Crystal; Symmetry; Case; Functional; Remark; Result
64.9SiO2–16.2Na2O–12.8B2O3–6.1P2O5 glass (mol%); -; -; ML-r²SCAN+rVV10; a learned potential made the glass; energy of formation -2.72 eV per atom
67.5SiO2–23.8Li2O–8.6Al2O3 glass (mol%); -; -; ML-r²SCAN+rVV10; a learned potential made the glass; E 73 GPa
Zr2Ga4C5; R-3m; neutral C vacancy, C-rich; ML-DFT-r2SCAN; -; defect formation energy -0.49 eV
SrNiAuMg2 intermetallic; P4/nmm; -; ML-DFT-r2SCAN; -; modulus of rigidity (G) 20.4 GPa